According to ML-r2SCAN+U+rVV10, CoO8Tc3 [R-3m] (T/K = 300) has a median speed (heat carriers) of 3.77 km/s. At the ML-DFT-r2SCAN level, Al2CaHLaNiO13Si3 [P21/m] (T/K = 300) shows a median speed (heat carriers) of 3.32 km/s. According to ML-DFT-r2SCAN, AsAuSr2 [Fm-3m] (T/K = 300) has a median speed (heat carriers) of 1.66 km/s. At the ML-r2SCAN+rVV10 level, cerium tetrabromide (CeBr4) [P2/c] (T/K = 300) shows a median speed (heat carriers) of 1.26 km/s.